These calculated values have been blurred a little, so none is exact

At the approximate HSE06 level, Cl_C–Ti_Si in 4H-SiC shows a binding energy (positive if they attract) (Fermi level at mid-gap) of 1.03 eV.
According to approximate HSE06, Al on Ge's site next to a vacancy of O in alpha-quartz GeO2 (P3121) has a transition level above valence band (0/-1) of 3.52 eV.
According to approximate HSE06, C_N–C_N in alpha-GaN has a transition level above valence band (-1/-2) of 1.71 eV.
According to approximate HSE06, Mg_In–N_P in zincblende InP has a binding energy (positive if they attract) (between neutral defects) of 0.81 eV.
At the approximate HSE06 level, In_Si–Fe_i in diamond cubic Si (Fd-3m) shows a binding energy (positive if they attract) (In_Si(-1) + Fe_i(+1) → In_Si–Fe_i(0)) of 0.33 eV.
According to approximate HSE06, V_O–V_Si in α-quartz SiO2 (remark: a lower state of v_O–v_Si(+2) may be missing; v_O–v_Si(+2) may not be converged) has a binding energy (positive if they attract) (Fermi level at the valence band's top) of 3.55 eV.
According to approximate HSE06, K migration by the interstitial mechanism in Al2O3 (C2/m) (θ-phase, charge +1) has a migration barrier (along [0 1 0]) of 0.3 eV.
At the approximate HSE06 level, Ge_In–Ge_In in cubic In2O3 shows a binding energy (positive if they attract) (Ge_In(+1) + Ge_In(+1) → Ge_In–Ge_In(+2)) of -0.74 eV.